Surrogate-model predictions

α-quartz SiO2 (space group P3221), Ba on Si's site next to interstitial Cu by ML-estimated HSE06 hybrid DFT → Eb (EF at the VBM, energy cost of separating the pair) -0.04 eV
zincblende silicon carbide, Be–Ge complex (Be_Si–Ge_C) by surrogate HSE06 hybrid DFT → Eb (Be_Si× + Ge_C• + h⁺ → (Be_Si-Ge_C)••, energy cost of separating the pair) 2.35 eV